Estimated by a model fitted to DFT

estimated r2SCAN+rVV10 gives the ZrMo2(100)/SrRuO3(010) interface a work of separation of 5.46 J/m².

estimated r2SCAN+rVV10 gives the MnAs(10-11)/Nb3Ge(111) interface a work of separation of 3 J/m².

estimated r2SCAN+rVV10 predicts that Pb(001) bonded to rock salt-type HfN(001) (remark: this method has passed no lab check, and failed one on pairs that react) has a work of separation of 1.37 J/m².

estimated r2SCAN+rVV10 gives Cmcm Zr3AlN(001) on R-3m RbLaS2(10-14) (remark: this method failed a lab check: work of separation) a work of separation of 1.06 J/m².

estimated r2SCAN+rVV10 gives the cubic GeTe(100)/Ag2SiS3(001) interface a work of separation of 0.37 J/m².

estimated r2SCAN+rVV10 gives the In6WO12(0001)/CaGa2As2(10-14) interface a work of separation of 0.9 J/m².

estimated r2SCAN+rVV10 predicts that CuAu(101) bonded to Si-ended caesium chloride-type RuSi(111) (remark: this method has passed no lab check, and failed one on pairs that react) has a work of separation of 2.74 J/m².

estimated r2SCAN+rVV10 predicts that the PrB6(111)/ZnO(0001)B interface (remark: this method failed a lab check: work of separation) has a work of separation of 1.95 J/m².

estimated r2SCAN+rVV10 predicts that I41/amd YPO4(100) on P42/mnm ZnF2(110) has a work of separation of 1.31 J/m².

estimated r2SCAN+rVV10 predicts that the SrTl(100)/KO(111) interface (remark: this method failed a lab check: work of separation) has a work of separation of 0.49 J/m².

estimated r2SCAN+rVV10 predicts that the ThN(100)/AlGaN2(110) [wurtzite (10-10)] interface (remark: this method failed a lab check: work of separation) has a work of separation of 2.06 J/m².

estimated r2SCAN+rVV10 predicts that the LaCrO3(100)/AlAs(110) interface has a work of separation of 2.1 J/m².

estimated r2SCAN+rVV10 gives the LiI(100)/Ba2HfS4(001) interface a work of separation of 0.44 J/m².

estimated r2SCAN+rVV10 gives the GeSe(100)/Sr3As4(010) interface a work of separation of 0.51 J/m².

estimated r2SCAN+rVV10 predicts that the NbB2(11-20)/LaZn5(10-10) interface has a work of separation of 3.19 J/m².

estimated r2SCAN+rVV10 predicts that the ZrH2(101)/PdGe(011) interface has a work of separation of 2.21 J/m².